ML estimates (not calculations).

La4SnCBi in Cmcm, (001) surface by ML-r2SCAN => γ_surf 0.69 J/m2
cubic AgCCu₄(111) slab in F-43m, cubic by ML-r2SCAN => γ_surf 1.39 J/m2
cubic CaOY₃(111) slab in Pm-3m, cubic by ML-r²SCAN+rVV10 => γ_surf 1.03 J/m2
tetragonal Co₃Fe₃MnRh(101) slab in P4/mbm, tetragonal by ML-r2SCAN => γ_surf 2.56 J/m2